{"compound": "trigonal intermetallic CrAl5", "space_group": "P321", "method": "ML-r²SCAN", "optical absorption per unit volume of a small spherical particle in water between 400 and 700 nm [μm²/μm³]": 7.69}
{"compound": "LaCoSi3", "space_group": "Cmmm", "method": "ML-r²SCAN", "optical absorption per unit volume of a small spherical particle in water between 400 and 700 nm [μm²/μm³]": 12.4}
{"compound": "orthorhombic La3GeIrRh12", "space_group": "Pmmm", "method": "ML-r²SCAN", "optical absorption per unit volume of a small spherical particle in water between 400 and 700 nm [μm²/μm³]": 13.4}
{"compound": "tetragonal intermetallic LaTi4Rh5", "space_group": "P4/mmm", "method": "ML-r²SCAN", "optical absorption per unit volume of a small spherical particle in water between 400 and 700 nm [μm²/μm³]": 11.1}
{"compound": "monoclinic intermetallic Ca3CdIn4Ag5", "space_group": "C2/m", "method": "ML-r²SCAN", "optical absorption per unit volume of a small spherical particle in water between 400 and 700 nm [μm²/μm³]": 23.5}
{"compound": "tetragonal scandium tin oxide Sc5SnO4", "space_group": "I4/m", "method": "ML-r²SCAN", "optical absorption per unit volume of a small spherical particle in water between 400 and 700 nm [μm²/μm³]": 21.6}
{"compound": "monoclinic lanthanum zirconium nitride La3Zr2N4", "space_group": "C2/m", "method": "ML-r²SCAN", "optical absorption per unit volume of a small spherical particle in water between 400 and 700 nm [μm²/μm³]": 23.4}
{"compound": "trigonal intermetallic Hf40Zn3Pd2", "space_group": "P-3", "method": "ML-r²SCAN", "optical absorption per unit volume of a small spherical particle in water between 400 and 700 nm [μm²/μm³]": 14.7}
{"compound": "tetragonal intermetallic V4MoCr5", "space_group": "P4/mmm", "method": "ML-r²SCAN", "optical absorption per unit volume of a small spherical particle in water between 400 and 700 nm [μm²/μm³]": 7.03}
{"compound": "cubic iridium palladium antimonide IrPdSb", "space_group": "F-43m", "method": "ML-r²SCAN", "optical absorption per unit volume of a small spherical particle in water between 400 and 700 nm [μm²/μm³]": 21.2}
{"compound": "tetragonal thallium copper sulfide TlCu4S3", "space_group": "P4/mmm", "method": "ML-r²SCAN", "optical absorption per unit volume of a small spherical particle in water between 400 and 700 nm [μm²/μm³]": 7.74}
{"compound": "NiCuZn6", "space_group": "P4/mmm", "method": "ML-r²SCAN", "optical absorption per unit volume of a small spherical particle in water between 400 and 700 nm [μm²/μm³]": 13.8}
{"compound": "monoclinic intermetallic Ca4Pt2Ag3", "space_group": "C2/m", "method": "ML-r²SCAN", "optical absorption per unit volume of a small spherical particle in water between 400 and 700 nm [μm²/μm³]": 33.5}
{"compound": "tetragonal lanthanum zinc silicide LaZn2Si2", "space_group": "I4/mmm", "method": "ML-r²SCAN", "optical absorption per unit volume of a small spherical particle in water between 400 and 700 nm [μm²/μm³]": 12.5}
{"compound": "orthorhombic intermetallic La2Al20CuPd3", "space_group": "Fmmm", "method": "ML-r²SCAN", "optical absorption per unit volume of a small spherical particle in water between 400 and 700 nm [μm²/μm³]": 10.2}
{"compound": "Sc5Mg3", "space_group": "P-4m2", "method": "ML-r²SCAN", "optical absorption per unit volume of a small spherical particle in water between 400 and 700 nm [μm²/μm³]": 25.2}
{"compound": "Ni2Te2Pd5Ru2Pt5", "space_group": "P4/mmm", "method": "ML-r²SCAN", "optical absorption per unit volume of a small spherical particle in water between 400 and 700 nm [μm²/μm³]": 12.7}
{"compound": "orthorhombic scandium indium nitride Sc7In3N2", "space_group": "Cmmm", "method": "ML-r²SCAN", "optical absorption per unit volume of a small spherical particle in water between 400 and 700 nm [μm²/μm³]": 14.6}
{"compound": "tetragonal LaSb4O6", "space_group": "P4/mmm", "method": "ML-r²SCAN", "optical absorption per unit volume of a small spherical particle in water between 400 and 700 nm [μm²/μm³]": 11.7}
{"compound": "cubic intermetallic V6PdSc", "space_group": "Pm-3", "method": "ML-r²SCAN", "optical absorption per unit volume of a small spherical particle in water between 400 and 700 nm [μm²/μm³]": 12.5}
{"compound": "trigonal Ca4Er5Mg6Ag9Pt6", "space_group": "P3m1", "method": "ML-r²SCAN", "optical absorption per unit volume of a small spherical particle in water between 400 and 700 nm [μm²/μm³]": 30.7}
{"compound": "tetragonal LaNiZnGaSn", "space_group": "P4/nmm", "method": "ML-r²SCAN", "optical absorption per unit volume of a small spherical particle in water between 400 and 700 nm [μm²/μm³]": 16.4}
{"compound": "cubic intermetallic NbMnCuRh", "space_group": "F-43m", "method": "ML-r²SCAN", "optical absorption per unit volume of a small spherical particle in water between 400 and 700 nm [μm²/μm³]": 9.8}
{"compound": "tetragonal barium rhodium germanide Ba2RhGe", "space_group": "P4/mmm", "method": "ML-r²SCAN", "optical absorption per unit volume of a small spherical particle in water between 400 and 700 nm [μm²/μm³]": 24.1}
{"compound": "tetragonal Ca2ZrO3F", "space_group": "P4/nmm", "method": "ML-r2SCAN+U+rVV10", "optical absorption per unit volume of a small spherical particle in water between 400 and 700 nm [μm²/μm³]": 7.97}
{"compound": "SrPdAlAu3", "space_group": "P-6m2", "method": "ML-r²SCAN", "optical absorption per unit volume of a small spherical particle in water between 400 and 700 nm [μm²/μm³]": 28.3}
{"compound": "orthorhombic intermetallic Sr2CuZn3", "space_group": "Fmmm", "method": "ML-r²SCAN", "optical absorption per unit volume of a small spherical particle in water between 400 and 700 nm [μm²/μm³]": 35.7}
{"compound": "Ca4GeBi2", "space_group": "C2/m", "method": "ML-r2SCAN+rVV10", "optical absorption per unit volume of a small spherical particle in water between 400 and 700 nm [μm²/μm³]": 12.5}
{"compound": "tetragonal intermetallic SrPdCuGa2", "space_group": "I-4m2", "method": "ML-r²SCAN", "optical absorption per unit volume of a small spherical particle in water between 400 and 700 nm [μm²/μm³]": 30.9}
{"compound": "orthorhombic intermetallic YPd3", "space_group": "Cmmm", "method": "ML-r²SCAN", "optical absorption per unit volume of a small spherical particle in water between 400 and 700 nm [μm²/μm³]": 10.4}
{"compound": "tetragonal Ba4GeBi4", "space_group": "P42/nmc", "method": "ML-r2SCAN+rVV10", "optical absorption per unit volume of a small spherical particle in water between 400 and 700 nm [μm²/μm³]": 12.9}
{"compound": "monoclinic yttrium copper germanide Y3Cu4Ge2", "space_group": "C2/m", "method": "ML-r²SCAN", "optical absorption per unit volume of a small spherical particle in water between 400 and 700 nm [μm²/μm³]": 24.7}